| Formula | Space group | Method | CBM effective mass [mₑ] |
|---|---|---|---|
| Cl$_8$F$_{30}$Hf$_3$In$_{10}$Si$_3$ | Pnma | ML-r²SCAN+rVV10 | 1.59 |